Machine-learning estimates for possibly hypothetical materials.

With ML-r2SCAN+rVV10, we obtain for amorphous Sn82Ga12Si6 oxide (remark: a learned potential made the glass) a formation energy of -1.82 eV/atom. With ML-r²SCAN, we obtain for Ca4HfZr3S12 (R3) an energy of formation of -2.06 eV/atom.